formula & space group & system & theory & remark & transition level ε(0/1-) measured from the VBM [eV] \\
\hline
Hf3N4 (hafnium nitride) & P31c & Al substitutional on Hf & ML-DD-RSH-CAM & further charges may be stable & 0.11 \\
LaY3GeSe3S6 & P2/c & P substitutional on Ge & ML-r²SCAN+rVV10 with HSE06 band edges & further charges may be stable & 1.36 \\
La4V2Ga8O23 (lanthanum vanadium gallium oxide) & C2/c & N substitutional on O & ML-r²SCAN with HSE06 band edges & further charges may be stable & 2.02 \\
AgBiSeS & P6_3mc & antisite Ag on the S sublattice & ML-r²SCAN+rVV10 with HSE06 band edges & further charges may be stable & 0.90 \\
H11C17N3 & P-3m1 & Si on N's site & ML-r²SCAN with HSE06 band edges & further charges may be stable & 1.76 \\
RaGe6N8 & Imm2 & vacant N site & ML-HSE06 & further charges may be stable & 2.74 \\
Sc3SbO3 & C2/m & native O interstitial & ML-r²SCAN with HSE06 band edges & further charges may be stable & 0.00 \\
ordered Ga0.875Al0.125Sb & F-43m & Zn substitutional on Al & ML-DD-RSH-CAM & further charges may be stable & 0.00 \\
ordered Hg0.5Cd0.5S & Pna2_1 & Li substitutional on Hg & ML-r²SCAN with HSE06 band edges & further charges may be stable & 0.06 \\
CaSiS3 & P2_1/c & antisite S on the Si sublattice & ML-r²SCAN+rVV10 with HSE06 band edges & further charges may be stable & 2.04 \\
MgBeTe2 (magnesium beryllium telluride) & I-42d & antisite Te on the Mg sublattice & ML-HSE06 & further charges may be stable & 1.88 \\
Ga7BN8 & Cm & vacant N site & ML-DD-RSH-CAM & further charges may be stable & 3.59 \\
Cu2Al2TeSe3 & C2 & Mg on Al's site & ML-r²SCAN with HSE06 band edges & further charges may be stable & 0.06 \\
rock salt KH & - & Na substitutional on K & ML-HSE06 & further charges may be stable & 4.75 \\
Ca2NbO4Br & Pbcm & Nd on Ca's site & ML-r²SCAN with HSE06 band edges & further charges may be stable; 4f levels left out & 5.00 \\
ordered BeTe0.875Se0.125 & F-43m & vacant Be site & ML-r²SCAN+rVV10 with HSE06 band edges & further charges may be stable & 0.34 \\